Na (110) on a ZrO2-terminated BaZrO3 (001) substrate by ML-r2SCAN+rVV10 with HSE06 band edges -> ΦBn 0.13 eV
Os (0001) on a NaF (110) substrate by ML-r2SCAN+rVV10 with HSE06 band edges -> ΦBn 3.76 eV